* Tl2In2Te2Se3S (C2), (010) surface: ML-r²SCAN+rVV10 E_surf 0.4 J/m²
* monoclinic AgCaHgO4Y (P2/m), (001) surface: ML-r²SCAN E_surf 0.7 J/m²
* Cu2MgSiSe3S (P1), (101) surface: ML-r²SCAN+rVV10 E_surf 0.6 J/m²
* Sc5Y5Ga6 (Amm2), (100) surface: ML-r²SCAN E_surf 1.2 J/m²
* tetragonal AlGaGe2Tc2 (P4mm), (001) surface: ML-LDA E_surf 1.9 J/m²
* cubic AgLiSiZn (F-43m), (331) surface: ML-r²SCAN+rVV10 E_surf 0.8 J/m²
* trigonal Cu5Si3 (P-3), (0001) surface: ML-r²SCAN E_surf 0.8 J/m²
* Ba2TlO4 (Cmce), (001) surface: ML-r²SCAN E_surf 0.6 J/m²